These calculated values have been blurred a little, so none is exact.

Going by approximate DFT-r2SCAN, the energy barrier for migration within the (0 0 1) plane for Ag<sub>i</sub> diffusion in bulk 2H-S<sub>2</sub>W (charge state +1) should be 0.80 eV.
Q: What is the approximate r2SCAN+rVV10 work of separation per unit area for a Pa(110)/LiO(0001) stack (remark: this method failed a lab check: work of separation)? A: about 13.9 J m-2.
Property: E<sub>m</sub> along [0 0 1]; system: Ga<sub>i</sub> diffusion in zircon-type O<sub>4</sub>SiZr (charge state +3); approximate DFT-r2SCAN value: 0.21 eV.
With exchange and correlation described by approximate DFT-r2SCAN, the energy difference, bulk interstitial in Si<sub>0.25</sub>Ge<sub>0.75</sub> minus principal interface site for the Ge/Si<sub>0.25</sub>Ge<sub>0.75</sub>(001) heterojunction with Na incorporated interstitially at the interface (1.59×10¹⁴ per cm²) (remark: the alloy is an ordered stand-in) is about -0.01 eV.
The table lists the approximate PBE0 (+3/+1) charge transition level above the VBM for Ca on Ga's site next to N on O's site in beta-Ga2O3 (C2/m) (remark: Ca_Ga–N_O(+1) has rearranged away from the named sites; the host may rearrange around Ca_Ga–N_O(+1)) as about 1.49 eV.
With exchange and correlation described by approximate DFT-HSE06, the pair binding energy (energy released on pairing) for neutral pair from neutral constituents for a complex of a vacancy on the nitrogen sublattice and a carbon dopant on a nitrogen site (V<sub>N</sub>–C<sub>N</sub>) in sinoite (N<sub>2</sub>OSi<sub>2</sub>) (remark: C_N–v_N(0) can rearrange into a lower defect; C_N–v_N can rearrange into a lower defect; v_N(0) can rearrange into a lower defect; v_N can rearrange into a lower defect) is about 1.4 eV.
The approximate DFT-HSE06 value of the pair binding energy (energy released on pairing) for Fermi level at the host's own trapped hole's level for Al on Hf's site next to F on O's site in monoclinic HfO2 (P21/c) (remark: the host may rearrange around Al_Hf–F_O(+2); the host may rearrange around Al_Hf(+1)) is about 0.0 eV.
Here the energy required to form a vacancy for migration of the Si<sub>Cu</sub>–V<sub>Cu</sub> pair in Cu is given by approximate DFT-r2SCAN as about 1.48 eV.
For a complex of a hydrogen interstitial defect and a phosphorus dopant on a silicon site (H<sub>i</sub>–P<sub>Si</sub>) in zircon-type HfO<sub>4</sub>Si, the (+2/0) charge transition level above the VBM at the approximate DFT-HSE06 level of theory is about 4.4 eV.
What does approximate DFT-r2SCAN give for the energy barrier for migration within the (0 0 1) plane of migration of the Fe<sub>Al</sub>–V<sub>Al</sub> pair in AlN (charge state -3, unpaired electrons: 5)? about 2.03 eV.
Approximate r2SCAN+rVV10 with HSE06 band edges | BN on CH | conduction-band offset (BN minus CH) | about -0.12 eV
The approximate r2SCAN+rVV10 with HSE06 band edges result for the valence-band offset (Ba<sub>2</sub>In<sub>2</sub>O<sub>5</sub> minus Sr<sub>3</sub>Ti<sub>2</sub>O<sub>7</sub>) of Ba<sub>2</sub>In<sub>2</sub>O<sub>5</sub>(100) deposited on Sr<sub>3</sub>Ti<sub>2</sub>O<sub>7</sub>(001) is 0.8 eV.
The approximate DFT-HSE06 E(impurity in Si<sub>0.5</sub>Ge<sub>0.5</sub>) − E(impurity in Si) for H in an interfacial interstitial site of the Si<sub>0.5</sub>Ge<sub>0.5</sub>/Si(110) heterostructure (1.19×10¹⁴ per cm²) (remark: the alloy is an ordered stand-in) is 0.19 eV.
The approximate DFT-r2SCAN prediction for the activation barrier for 3D migration (upper bound) of Mn<sub>i</sub> diffusion in AlN (charge state +1) (remark: The lowest form's or the saddle's largest moves, in the smaller cell and then in HSE06, add up to over 0.8 Å, so HSE06's value is less sure; At the highest saddle the closed shell isn't the lowest electronic state; If the spin changes on the way, to 4 unpaired electrons, the barrier in r2SCAN could be as low as 0.92 eV; If the spin changes on the way, to 4 unpaired electrons, the barrier in HSE06 could be as low as 0.72 eV; If the spin changes on the way, to 2 unpaired electrons, the barrier in r2SCAN in the smaller cell could be as low as 1.69 eV) is 3.83 eV.
Note on the junction between Mg<sub>0.625</sub>Cd<sub>0.375</sub>Se and GaAs<sub>0.125</sub>P<sub>0.0625</sub>Sb<sub>0.8125</sub> grown on Cd<sub>0.375</sub>Mg<sub>0.625</sub>Se(110) (remark: this method failed a lab check: barrier for electrons): conduction-band offset (GaAs<sub>0.125</sub>P<sub>0.0625</sub>Sb<sub>0.8125</sub> minus Cd<sub>0.375</sub>Mg<sub>0.625</sub>Se) with approximate HSE06 with spin–orbit coupling is about 0.10 eV.
We report the approximate DFT-r2SCAN lowest energy found at a separation of 3.89 Å relative to the nearest-neighbor pair (charge state +1) for a complex of a phosphorus dopant on a silicon site and a hafnium dopant on a silicon site (P<sub>Si</sub>–Hf<sub>Si</sub>) in β-N<sub>4</sub>Si<sub>3</sub> as about 0.3 eV.
We report the approximate DFT-r2SCAN conduction-band offset (Ge minus Si<sub>0.25</sub>Ge<sub>0.75</sub>) for the interface of Ge on Si0.25Ge0.75(001) (remark: the alloy is an ordered stand-in) as about 0.04 eV.
